Estimates for ideal, clean interfaces

Formula & Functional & Remark & Interfacial work of separation [J m-2] \\
\hline
P213 PdGa(100) on I4/mmm VNi3(001) & estimated r2SCAN+rVV10 & - & 3.7 \\
AlP(110) on top of NaScO$_2$(0001) & estimated r2SCAN+rVV10 & - & 0.5 \\
Ti$_2$O(01-11) on top of Sn(100) & estimated r2SCAN+rVV10 & - & 2.1 \\
Pt$_3$Ge(101) on top of Re(10-11) & estimated r2SCAN+rVV10 & - & 5.1 \\
Cu(110) on top of Rb$_2$TeCl$_6$(110) & estimated r2SCAN+rVV10 & this method failed a lab check: work of separation & 0.4 \\
Mo$_3$Si(111) on top of cubic C(111) & estimated r2SCAN+rVV10 & this method failed a lab check: work of separation & 6.1 \\
Mo$_2$GaC(0001) on top of NiAl(111) & estimated r2SCAN+rVV10 & - & 4.6 \\
ZrNi$_3$(0001) on top of WS$_2$(0001) & estimated r2SCAN+rVV10 & this method failed a lab check: work of separation & 1.7 \\
Mg(0001) on a Ta$_2$O$_5$(110) substrate & estimated r2SCAN+rVV10 & this method failed a lab check: a work of adhesion's change between two substrates & 1.2 \\
Au(111) on top of ScPt(111) & estimated r2SCAN+rVV10 & - & 3.2 \\
LuRh$_2$(110) on top of NaInS$_2$(10-14) & estimated r2SCAN+rVV10 & this method failed a lab check: work of separation & 1.7 \\
ThTe(110) on top of NbGa$_3$(101) & estimated r2SCAN+rVV10 & - & 2.1 \\
arsenic trisulfide (010) [P2₁/c]/RbLaS₂(0001) [R3̄m] interface & estimated r2SCAN+rVV10 & - & 0.3 \\
Fd-3m TiW(100) [bcc (100)] on Pm-3m NdZn(111) & estimated r2SCAN+rVV10 & - & 2.9 \\
Ag$_2$SiS$_3$(001) on top of Ba$_2$ZnAs$_2$(010) & estimated r2SCAN+rVV10 & - & 0.9 \\
HgIn(01-12) on top of PbCl$_2$(001) & estimated r2SCAN+rVV10 & this method failed a lab check: work of separation & 0.3 \\
Dy(10-10) on top of TiRu(111) & estimated r2SCAN+rVV10 & - & 3.7 \\
MoB(001) on top of BaB$_2$Se$_6$(001) & estimated r2SCAN+rVV10 & this method failed a lab check: work of separation & 1 \\
Fe(110) on a TiAl-terminated Ti$_3$AlC(001) substrate & estimated r2SCAN+rVV10 & this method has passed no lab check, and failed one on pairs that react & 3.8 \\
Pnma Ru2Si(010) on Fm-3m SrF2(110) & estimated r2SCAN+rVV10 & this method failed a lab check: work of separation & 0.6 \\
Pt(100) on top of RuIn$_3$(001) & estimated r2SCAN+rVV10 & this method failed a lab check: work of separation & 3.3 \\
HoHg(100) on top of monoclinic BiVO$_4$(010) & estimated r2SCAN+rVV10 & this method failed a lab check: work of separation & 3.6 \\
MgPd(110) on top of IrO$_2$(100) & estimated r2SCAN+rVV10 & - & 3.4 \\
P-31m CaSb2O6(10-12) on Fm-3m MgS(100) & estimated r2SCAN+rVV10 & - & 1 \\